ML estimates (not calculations):

ML-HSE gives Mg2ReH6 [P2_1/c] an estimated band-gap energy of 1.9 eV.

ML-HSE gives Sr3Ge2O5Cl4 [I4/mmm] an estimated band-gap energy of 3.7 eV.

ML-DD-RSH-CAM with spin-orbit coupling gives K2HfW3S12 [R-3m] an estimated band-gap energy of 1.8 eV.

ML-evGW0 predicts that C14H18O12S2Zn [P-1] has an estimated band-gap energy of 5.4 eV.